formula	functional	predicted band gap of ZnS [eV]
ZnS/Zn0.5Mg0.5S0.1875Se0.8125 on Ge(110)	ML-HSE06 with spin–orbit coupling	2.58